Task: estimate the ML-r2SCAN+rVV10 result for Si26H16N8O4 (P-1).
Answer: electron effective mass 1.34 m_e

Task: estimate the ML-DFT-r2SCAN result for Sc2Mn5S8 (I-4m2).
Answer: electron effective mass 1.41 m_e

Task: estimate the ML-DFT-r2SCAN result for AlInMgS4 (I-4).
Answer: electron effective mass 0.33 m_e

Q: What does ML-r2SCAN+rVV10 give for LaNdYScTl4Po8 (P-1)?
A: The electron effective mass is 0.81 m_e.

Q: What does ML-DFT-r2SCAN give for Nd6O7Se2 (P-3m1)?
A: The electron effective mass is 0.75 m_e.

Q: What does ML-DFT-r2SCAN give for ZrCu3Ag2F12 (P21/m)?
A: The electron effective mass is 15.2 m_e.

Q: What does ML-DFT-r2SCAN give for Sn3Ge3N8 (R-3m)?
A: The electron effective mass is 0.171 m_e.

Q: What does ML-DFT-r2SCAN give for Ag5CdNaSe4 (P1)?
A: The electron effective mass is 0.147 m_e.

Task: estimate the ML-DFT-r2SCAN result for NpNaRb2F6 (P-1).
Answer: electron effective mass 0.53 m_e

Q: What does ML-DFT-r2SCAN give for WO5Se (C2/c)?
A: The electron effective mass is 1.14 m_e.

Task: estimate the ML-DFT-r2SCAN result for Ca2TiSe4 (Pnma).
Answer: electron effective mass 2.47 m_e

Task: estimate the ML-DFT-r2SCAN result for SnCrK2F8 (P63/mmc).
Answer: electron effective mass 1.88 m_e

Q: What does ML-DFT-r2SCAN give for Al6Mg2SrO12 (Pc)?
A: The electron effective mass is 0.43 m_e.

Q: What does ML-r2SCAN+rVV10 give for NaZrTlBr2Cl4 (I4/m)?
A: The electron effective mass is 2.57 m_e.

Task: estimate the ML-DFT-r2SCAN result for LiGeSeS (C2/m).
Answer: electron effective mass 0.43 m_e

Q: What does ML-r2SCAN+U+rVV10 give for FeRb4O3 (P-1)?
A: The electron effective mass is 0.51 m_e.

Task: estimate the ML-r2SCAN+rVV10 result for HfCs2I4Cl2 (C2/m).
Answer: electron effective mass 1.49 m_e

Task: estimate the ML-DFT-r2SCAN result for Nb2BaCs2O7 (C2/m).
Answer: electron effective mass 0.66 m_e

Task: estimate the ML-r2SCAN+U result for CoGaF6 (P-1).
Answer: electron effective mass 30 m_e

Task: estimate the ML-DFT-r2SCAN result for ZnK2Ge (Cmcm).
Answer: electron effective mass 0.66 m_e

Q: What does ML-r2SCAN+rVV10 give for AuSeO4 (P-1)?
A: The electron effective mass is 3.5 m_e.

Q: What does ML-r2SCAN+rVV10 give for Mg4Li3CsSb4Se12 (P212121)?
A: The electron effective mass is 0.82 m_e.

Task: estimate the ML-DFT-r2SCAN result for RuCaF6 (P-1).
Answer: electron effective mass 20.9 m_e

Q: What does ML-r2SCAN+rVV10 give for cesium hexabromotantalate(V) (CsTaBr6) (F-43m)?
A: The electron effective mass is 1.79 m_e.